At the ML-r2SCAN level, GaSi2Pd2Ru [Pnma] shows a lowest plasmon energy ħω_pl of 19.6 eV.
At the ML-r2SCAN level, PtY₄AsTe₂ [P2/m, #10] shows a lowest plasmon energy ħω_pl of 14.9 eV.
According to ML-r2SCAN+rVV10, In4Sb2PS [P2/m] has a lowest plasmon energy ħω_pl of 14.4 eV.
At the ML-r2SCAN level, Zn₃Rh₂La₄ [P2/m, #10] shows a lowest plasmon energy ħω_pl of 11.8 eV.
At the ML-r2SCAN level, Sr3Pt3Si [C2/m] shows a lowest plasmon energy ħω_pl of 10.4 eV.
At the ML-r2SCAN level, Hf8Ti3N4 [C2/m] shows a lowest plasmon energy ħω_pl of 17.6 eV.
At the ML-r2SCAN level, Pd₁₃Rh₂ [P-1, #2] shows a lowest plasmon energy ħω_pl of 7.5 eV.
At the ML-r2SCAN+rVV10 level, MgY₃La₄Te₈ [R-3m, #166] shows a lowest plasmon energy ħω_pl of 14.2 eV.
According to ML-r2SCAN, La6Sc6Zn2P4S3 [P-3m1] has a lowest plasmon energy ħω_pl of 14.1 eV.
At the ML-r2SCAN level, Al₈Rh₃Tb₃ [Immm, #71] shows a lowest plasmon energy ħω_pl of 15.5 eV.
At the ML-r2SCAN level, K₅AlMg₄ [P4/mmm, #123] shows a lowest plasmon energy ħω_pl of 6.9 eV.
According to ML-r2SCAN, Pt₂Ru₃Au [P6/mmm, #191] has a lowest plasmon energy ħω_pl of 10.9 eV.
At the ML-r2SCAN level, In₃B₄ [P-1, #2] shows a lowest plasmon energy ħω_pl of 13.8 eV.
According to ML-r2SCAN, Rh₂YB₂ [C2/m, #12] has a lowest plasmon energy ħω_pl of 15.7 eV.
According to ML-r2SCAN, GdBi₂Sb₂Os₂Pt₃ [P2₁/m, #11] has a lowest plasmon energy ħω_pl of 16.2 eV.
According to ML-r2SCAN, Pd₉Nb₂Te [P4/mmm, #123] has a lowest plasmon energy ħω_pl of 11.8 eV.
At the ML-r2SCAN level, GdNi2Cd [P21/c] shows a lowest plasmon energy ħω_pl of 12.1 eV.
At the ML-r2SCAN level, Ni₉Co₂ [Cmcm, #63] shows a lowest plasmon energy ħω_pl of 10.5 eV.
At the ML-r2SCAN level, La3Cu3In [Cmcm] shows a lowest plasmon energy ħω_pl of 11.6 eV.
At the ML-r2SCAN level, InAlW [F222, #22] shows a lowest plasmon energy ħω_pl of 16.6 eV.
At the ML-r2SCAN level, Ag₁₆Mg₈Y₄La₃Ba [Pm, #6] shows a lowest plasmon energy ħω_pl of 10.2 eV.
According to ML-r2SCAN, Ni₆Lu₂B [R-3m, #166] has a lowest plasmon energy ħω_pl of 14.2 eV.
At the ML-r2SCAN level, Ga₄Sr₉Ba [Pm, #6] shows a lowest plasmon energy ħω_pl of 9.1 eV.
According to ML-r2SCAN, Ti₂PSe [R3m, #160] has a lowest plasmon energy ħω_pl of 20.2 eV.